Surrogate-model predictions

surrogate r2SCAN+rVV10 predicts that YPt2 (110) on top of Ta2N (10-10) has a work of separation W_sep of 3.52 J/m2.

surrogate r2SCAN+rVV10 gives Zr2Se (100) on top of RuAl (110) a work of separation W_sep of 2.56 J/m2.

surrogate r2SCAN+rVV10 predicts that P-3m1 PdTe2(0001) on Fm-3m Pt(100) has a work of separation W_sep of 2.58 J/m2.

surrogate r2SCAN+rVV10 gives MoN (10-10) on top of CaSe (100) (remark: this method failed a lab check: work of separation) a work of separation W_sep of 0.83 J/m2.

surrogate r2SCAN+rVV10 gives K2SnCl6 (110) on top of Li2Se (110) a work of separation W_sep of 0.3 J/m2.

surrogate r2SCAN+rVV10 gives Os(0001) on W5Si3(101) (W5Si3 structure) (remark: this method has passed no lab check, and failed one on pairs that react) a work of separation W_sep of 5.36 J/m2.

surrogate r2SCAN+rVV10 predicts that Sr3SiO (010) on top of hexagonal CdS (11-20) has a work of separation W_sep of 1.24 J/m2.

surrogate r2SCAN+rVV10 predicts that Pt2Ge (10-10) on top of Ta2B (211) has a work of separation W_sep of 4.45 J/m2.

surrogate r2SCAN+rVV10 gives Cmcm HfSi2(001) on Fm-3m Cu(111) a work of separation W_sep of 3 J/m2.

surrogate r2SCAN+rVV10 gives YAg (110) on top of Ca4P2O (001) (remark: this method failed a lab check: work of separation) a work of separation W_sep of 1.01 J/m2.

surrogate r2SCAN+rVV10 predicts that ScSi (001) on top of RbBr (100) (remark: this method failed a lab check: work of separation) has a work of separation W_sep of 0.49 J/m2.

surrogate r2SCAN+rVV10 predicts that C2/m Nb6C5(110) on Fm-3m Al(100) has a work of separation W_sep of 3.01 J/m2.

surrogate r2SCAN+rVV10 predicts that P63/mmc Ta3AlC2(0001) on Fm-3m ScS(100) has a work of separation W_sep of 2.34 J/m2.

surrogate r2SCAN+rVV10 gives AgMg (110) on a N-terminated ε-Fe2N-structured Ta2N (−12−11) substrate (remark: this method has passed no lab check, and failed one on pairs that react) a work of separation W_sep of 2.01 J/m2.

surrogate r2SCAN+rVV10 predicts that SrCN2 (11-20) on top of CaHBr (001) has a work of separation W_sep of 0.25 J/m2.

surrogate r2SCAN+rVV10 gives Au(001) on Al-ended Ti3AlC2(0001) (312 MAX structure) (remark: this method has passed no lab check, and failed one on pairs that react) a work of separation W_sep of 3.15 J/m2.